Calculated results with some random noise added

Within approximate HSE06, a vacancy on the C sublattice next to the Ge-on-C substitution in diamond is found to have a distance of the -1/-2 level below the conduction band of 2.79 eV.